Estimated by a model fitted to DFT

HfO2 in Pca21, defect pair of a carbon atom occupying a hafnium lattice site and a tungsten atom occupying a hafnium lattice site; estimated HSE06; complex binding energy for Fermi level at the host's own trapped hole's level (positive means attraction): 0.05 eV
wurtzite GaN in P63mc, defect pair of a boron atom occupying a gallium lattice site and an antimony atom occupying a gallium lattice site; ML-predicted HSE06 (remark: shallow levels aren't counted); transition level (+2/0) above E_v: 3.16 eV